Calculated results with some random noise added

Q: What does approximate HSE06 hybrid DFT give for a Mg–Sn defect pair (MgHf–SnHf) in baddeleyite-type HfO2 (remark: the host may rearrange around Mg_Hf–Sn_Hf(+2); the host may rearrange around Mg_Hf–Sn_Hf(+1); a lower state of Mg_Hf–Sn_Hf(+1) may be missing)?
A: The (2+/+) charge transition level above the VBM is 0.22 eV.

Q: What does approximate HSE06 hybrid DFT give for a Hf–Si defect pair (HfZr–SiZr) in monoclinic ZrO2 (remark: some electrons of Hf_Zr–Si_Zr(-2) may be the host's own; some electrons of Si_Zr(-2) may be the host's own)?
A: The binding energy E_b (Hf_{Zr}⁰ + Si_{Zr}²⁻ ⇌ (Hf_{Zr}-Si_{Zr})²⁻, energy cost of separating the pair) is 0 eV.